Machine-learning estimates, not calculations

formula & method & remark & result \\
\hline
P63mc InN(0001)B on P42/nmc HfO2(101) & estimated r2SCAN+rVV10 & - & work per unit area to separate the interface into two free surfaces 2.73 J/m^2 \\
P-3m1 HfTe2(0001) on Fm-3m Co2FeAl(100) & estimated r2SCAN+rVV10 & - & work per unit area to separate the interface into two free surfaces 1.52 J/m^2 \\
C2/m CuAl(10-1) on Pnma ZrPtGe(001) & estimated r2SCAN+rVV10 & - & work per unit area to separate the interface into two free surfaces 3.54 J/m^2 \\
Sn(100) [I4$_1$/amd] with a Ta$_3$AlC$_2$(0001) [P6$_3$/mmc] overlayer & estimated r2SCAN+rVV10 & - & work per unit area to separate the interface into two free surfaces 3.18 J/m^2 \\
P63/mmc Zr2InN(10-10) on P-3m1 SnS2(0001) & estimated r2SCAN+rVV10 & this method failed a lab check: work of separation & work per unit area to separate the interface into two free surfaces 1.62 J/m^2 \\
Sr(0001) [P6$_3$/mmc] with a PtGe(001) [Pnma] overlayer & estimated r2SCAN+rVV10 & - & work per unit area to separate the interface into two free surfaces 2.16 J/m^2 \\
Pd$_2$Si(0001) [P-62m] with an YGa$_2$(10-11) [P6/mmm] overlayer & estimated r2SCAN+rVV10 & - & work per unit area to separate the interface into two free surfaces 2.62 J/m^2 \\
LuNiSb(100) [F-43m] with a Ni$_3$P(110) [I-4] overlayer & estimated r2SCAN+rVV10 & this method failed a lab check: work of separation & work per unit area to separate the interface into two free surfaces 2.47 J/m^2 \\
P6/mmm YSi2(10-10) on I4/mmm In(101) & estimated r2SCAN+rVV10 & - & work per unit area to separate the interface into two free surfaces 1.22 J/m^2 \\
CaSO$_4$(100) [Cmcm] with a PtTe(0001) [R-3m] overlayer & estimated r2SCAN+rVV10 & this method failed a lab check: work of separation & work per unit area to separate the interface into two free surfaces 0.25 J/m^2 \\
Ce(001) on Hf-ended HfB2(0001) (aluminium diboride structure) & estimated r2SCAN+rVV10 & this method has passed no lab check, and failed one on pairs that react & reversible work per unit area to separate the interface into two free surfaces 2.95 J/m^2 \\
YAlO$_3$(100) [Pnma] with a ZrO$_2$(100) [P4$_2$/nmc] overlayer & estimated r2SCAN+rVV10 & - & work per unit area to separate the interface into two free surfaces 2.38 J/m^2 \\
PbF$_4$(001) [I4/mmm] with a HgCdO$_2$(100) [C2/m] overlayer & estimated r2SCAN+rVV10 & - & work per unit area to separate the interface into two free surfaces 0.6 J/m^2 \\
CaGeN$_2$(001) [I-42d] with an InS(100) [Pnnm] overlayer & estimated r2SCAN+rVV10 & - & work per unit area to separate the interface into two free surfaces 1.04 J/m^2 \\
Pm-3m NdHg(111) on Cmcm ZrGe2(010) & estimated r2SCAN+rVV10 & - & work per unit area to separate the interface into two free surfaces 2.29 J/m^2 \\
Zr$_3$AlN(010) [Cmcm] with a Cd(10-10) [P6$_3$/mmc] overlayer & estimated r2SCAN+rVV10 & - & work per unit area to separate the interface into two free surfaces 2.81 J/m^2 \\
InGaP$_2$(112) [P-4m2] [zincblende (110)] with a ZrRh$_3$(110) [Pm-3m] overlayer & estimated r2SCAN+rVV10 & this method failed a lab check: work of separation & work per unit area to separate the interface into two free surfaces 3.62 J/m^2 \\
Pt(001) on top of Si-terminated Mo$_3$Si(110) (A15 type) & estimated r2SCAN+rVV10 & this method has passed no lab check, and failed one on pairs that react & reversible work per unit area to separate the interface into two free surfaces 4.73 J/m^2 \\
Fm-3m CeO2(110) on Pnma GdGaO3(100) & estimated r2SCAN+rVV10 & - & work per unit area to separate the interface into two free surfaces 1.87 J/m^2 \\
Pm(0001) [P6$_3$/mmc] with an Ag$_3$Sn(001) [Pmmn] overlayer & estimated r2SCAN+rVV10 & - & work per unit area to separate the interface into two free surfaces 2.4 J/m^2 \\
Cu(001) on top of CaWO$_4$(112) (scheelite type) & estimated r2SCAN+rVV10 & this method failed a lab check: a work of adhesion's change between two substrates & reversible work per unit area to separate the interface into two free surfaces 0.78 J/m^2 \\
SrAs(10-10) [P-62m] with a TbTe(100) [Fm-3m] overlayer & estimated r2SCAN+rVV10 & this method failed a lab check: work of separation & work per unit area to separate the interface into two free surfaces 0.9 J/m^2 \\
HfC(100) [Fm-3m] with a Ni$_3$C(10-14) [R-3c] overlayer & estimated r2SCAN+rVV10 & - & work per unit area to separate the interface into two free surfaces 3.45 J/m^2 \\
AgMg(110) on TaN-ended Ta2N(10−11) (ε-Fe2N structure) & estimated r2SCAN+rVV10 & this method has passed no lab check, and failed one on pairs that react & reversible work per unit area to separate the interface into two free surfaces 2.01 J/m^2 \\
Bi$_2$Ti$_4$O$_{11}$(201) [C2/c] with a Co$_2$AlSi$_2$(0001) [P-3m1] overlayer & estimated r2SCAN+rVV10 & this method failed a lab check: work of separation & work per unit area to separate the interface into two free surfaces 1.14 J/m^2 \\
WSi$_2$(101) [I4/mmm] with a Fe$_3$Al(100) [Fm-3m] overlayer & estimated r2SCAN+rVV10 & - & work per unit area to separate the interface into two free surfaces 4.12 J/m^2 \\
Bi$_4$Se$_3$(0001) [R-3m] with a Ni$_3$Ge(111) [Pm-3m] overlayer & estimated r2SCAN+rVV10 & - & work per unit area to separate the interface into two free surfaces 1.22 J/m^2 \\
ZnSb(001) [Pbca] with a MgB$_2$(0001) [P6/mmm] overlayer & estimated r2SCAN+rVV10 & this method failed a lab check: work of separation & work per unit area to separate the interface into two free surfaces 1.88 J/m^2 \\
LaRh(010) [Cmcm] with a V$_8$N(100) [P4$_2$/mnm] overlayer & estimated r2SCAN+rVV10 & - & work per unit area to separate the interface into two free surfaces 2.91 J/m^2 \\
V$_2$GaC(0001) [P6$_3$/mmc] with a V$_3$Sn(100) [Pm-3n] overlayer & estimated r2SCAN+rVV10 & - & work per unit area to separate the interface into two free surfaces 4.56 J/m^2 \\
WP$_2$(021) [Cmc2$_1$] with a ZrH$_2$(112) [I4/mmm] overlayer & estimated r2SCAN+rVV10 & - & work per unit area to separate the interface into two free surfaces 2.68 J/m^2 \\
TiN(001) on top of TiSi$_2$(010) (C54 structure) & estimated r2SCAN+rVV10 & this method has passed no lab check, and failed one on pairs that react & reversible work per unit area to separate the interface into two free surfaces 1.6 J/m^2 \\